Wherever a method is named below, the value is a machine-learned estimate of what it would give, not a calculation or measurement. Some random noise has been added.

The predicted work of separation after relaxation for Tl(0001) bonded to BaWO4(001) (scheelite structure) with 6.3e14 atoms/cm² of B in between (remark: this method failed a lab check: a work of adhesion's change between two substrates), using ML-r2SCAN+rVV10, is 0.54 J/m2.
Within ML-r2SCAN, the interfacial segregation energy for the Ni_i defect at an interface site in the Zr5Ge3/Si(110) stack (remark: an idealized interface) comes to -1.72 eV.
Q: What is the ML-HSE06 neutral-state binding energy for Hf occupying one Ti site adjacent to a single Ag interstitial in tetragonal SrTiO3? A: 0.6 eV.
Method: ML-r2SCAN+rVV10; property: work of separation after relaxation; structure: the Cu(001)/Mo2C(111) (ζ-Fe2N structure) stack with H at a coverage of 1/4 ML between the layers (remark: this method has passed no lab check, and failed one on pairs that react); value: 2.70 J/m².
ML-r2SCAN predicts the energy of segregation (dopant at the optimal interface site minus dopant in the semiconductor) for an extra Zr atom between lattice sites at the interface of Lu (hcp) on SiGe(110) (remark: an idealized interface) to be -2.03 eV.
Using ML-HSE06, we find that the binding energy (drop in energy from two distant neutral defects to one neutral pair) for a complex of Pt at a site normally held by Si and the Na_i defect at nearest-neighbour separation in Si is 1.6 eV.
System: Al(001) on LiF(001) (rock salt structure) with 11.3 atoms/nm² of H where the two meet (remark: this method failed a lab check: a work of adhesion's change between two substrates); functional: ML-r2SCAN+rVV10; impurity-modified work of separation: 0.3 J/m².
The neutral-state binding energy for Te on the O sublattice directly beside S occupying one O site in α-Al2O3, according to ML-HSE06, is about -0.3 eV.
